Estimates, from a fitted model

# ML-estimated bandgap [eV]; ML-estimated polycrystalline Young's modulus [GPa]; ML-estimated linear thermal expansion coefficient [10⁻⁶/K]; ML-estimated bulk modulus [GPa]
Be2NBr: 4.9 118 14.1 68
PZn2Bi0.98Sc0.02O6: 3.3 103 9.0 90
LaMg2.99Zn0.01P3: 1.1 95 11.5 59
ErNa3Te2.92S0.08: 2.0 35.2 23.7 25
Zn0.01Al0.99P0.98S0.02: 2.5 118 3.7 90
Mg0.75SnCu2Zn0.25S4: 1.6 69 9.0 68
As1 Nb6 O25 Ta3: 3.6 164 1.0 140
Cl6 K1 Rb2 Tb1: 6.4 21.8 30.9 17
Eu0.7378Pb0.2592Se: 1.5 71 14.3 51
Ag1 Hg1 Se3 Y1: 1.6 50.1 12.0 50
Cd0.02Ga0.98Te0.02As0.98: 1.4 105 6.2 73
Ag2 Ba2 Cd2 S5: 2.3 59 13.3 51
trigonal Ni1 O3 Sn2 (P-3m1): 1.5 66 13.9 40
As1 Mn1 S3: 2.1 47.8 14.0 32
Al3Tl2AgO6: 3.4 79 6.9 68
In0.2Ga0.8P: 2.2 122 5.2 80
LaAsP2O8: 6.4 86 11.1 74
Cs2AgBiBr1.96I4.04: 2.0 21.5 26.3 20
B5 Co1 Gd1 O10: 4.4 233 6.9 180
Ba1 Bi1 Cu1 S3: 1.3 59 14.9 43
Pr0.05Nd1.95ZnIrO6: 0.8 140 8.8 170
Ce0.7La0.3O1.9: 3.3 197 11.1 170
Ga2 Hg1 O4: 3.0 130 7.5 160
In0.53Ga0.37Al0.05B0.05As: 0.9 87 6.2 69
CaNa0.95Rb0.05As: 1.5 60 21.2 39
Lu0.3Yb0.7VO4: 3.7 154 4.8 140
Cr0.9In0.1AgSe2: 0.60 57 10.8 59
La(InO2)3: 3.2 158 9.9 160
As1 Mg1: 1.1 76 13.4 54
tetragonal Mn0.15Sb0.85O2 (P42/mnm): 2.7 162 6.5 120
Al1 P2 Se6 Tl1: 2.2 26.9 16.3 22
Ag1 In1 O4 Sn1: 2.5 112 6.7 140